Estimated by a model fitted to DFT

Calculations on the BiOCl (001)/KF (100) interface with estimated r2SCAN+rVV10 yield an interface separation energy of 0.21 J/m².
With estimated r2SCAN+rVV10, we obtain for the Na3OCl (100)/SnO2 (100) interface an interface separation energy of 1.18 J/m².
Calculations on the GaSe (0001) [P63/mmc]/Ca4Bi2O (001) interface with estimated r2SCAN+rVV10 yield an interface separation energy of 0.32 J/m².
Calculations on the Ti8Se3 (20-1)/Co2MnSi (110) interface with estimated r2SCAN+rVV10 yield an interface separation energy of 3.83 J/m².
With estimated r2SCAN+rVV10, we obtain for CaMoO4 (112) covered by Ba (110) (remark: this method failed a lab check: a work of adhesion's change between two substrates) a work of interfacial separation per unit area of 1.29 J/m².
With estimated r2SCAN+rVV10, we obtain for Pm-3m YZn(100) on Fm-3m NdSe(100) an interface separation energy of 1.48 J/m².
With estimated r2SCAN+rVV10, we obtain for the In (110)/Ta4N5 (100) interface an interface separation energy of 1.63 J/m².
Calculations on Mg(0001) on ZrSi2(001) (C49 structure) with estimated r2SCAN+rVV10 (remark: this method has passed no lab check, and failed one on pairs that react) yield a work of interfacial separation per unit area of 1.89 J/m².
With estimated r2SCAN+rVV10, we obtain for P63/mmc Re(0001) on I4/mmm La2O2Te(101) (remark: this method failed a lab check: work of separation) an interface separation energy of 0.81 J/m².
With estimated r2SCAN+rVV10, we obtain for the YSb (100)/Ca3SnO (100) interface (remark: this method failed a lab check: work of separation) an interface separation energy of 0.81 J/m².
Calculations on the SrTl (100)/Zn (0001) interface with estimated r2SCAN+rVV10 yield an interface separation energy of 1.45 J/m².
With estimated r2SCAN+rVV10, we obtain for the Ni3S2 (10-11)/Cu3NbSe4 (100) interface (remark: this method failed a lab check: work of separation) an interface separation energy of 1.15 J/m².
Calculations on the YI3 (0001)/Ar (111) interface with estimated r2SCAN+rVV10 yield an interface separation energy of 0.13 J/m².
Calculations on Pm-3m LuMg(100) on I4/mcm Zr2Ni(110) with estimated r2SCAN+rVV10 yield an interface separation energy of 2.95 J/m².
With estimated r2SCAN+rVV10, we obtain for the Ag (100)/Li2Se (110) interface (remark: this method failed a lab check: work of separation) an interface separation energy of 0.78 J/m².
Calculations on Pm-3m TmAu(100) on P42/n Nb3Si(110) with estimated r2SCAN+rVV10 yield an interface separation energy of 3.58 J/m².
With estimated r2SCAN+rVV10, we obtain for P42/nmc Nb4O5(201) on Fd-3m Ag2MoO4(111) (remark: this method failed a lab check: work of separation) an interface separation energy of 1.68 J/m².
Calculations on P63/mmc TaS2(0001) on Pm-3m NbO(100) with estimated r2SCAN+rVV10 yield an interface separation energy of 2.66 J/m².
With estimated r2SCAN+rVV10, we obtain for TiC (110) covered by Li (110) (remark: this method has passed no lab check, and failed one on pairs that react) a work of interfacial separation per unit area of 2.57 J/m².
With estimated r2SCAN+rVV10, we obtain for Fm-3m KF(100) on P21/c TaON(100) an interface separation energy of 1 J/m².
With estimated r2SCAN+rVV10, we obtain for Fe(110) on ZnTiO3(10−14) (ilmenite structure) (remark: this method failed a lab check: a work of adhesion's change between two substrates) a work of interfacial separation per unit area of 1.82 J/m².
Calculations on Rh(111) on TiC(110) (rock salt structure) with estimated r2SCAN+rVV10 (remark: this method has passed no lab check, and failed one on pairs that react) yield a work of interfacial separation per unit area of 5.11 J/m².
Calculations on the BeO (11-20)/CoF2 (110) interface with estimated r2SCAN+rVV10 yield an interface separation energy of 0.87 J/m².
Calculations on Fd-3m ZrMo2(100) on Pna21 MgGeN2(010) with estimated r2SCAN+rVV10 (remark: this method failed a lab check: work of separation) yield an interface separation energy of 3.32 J/m².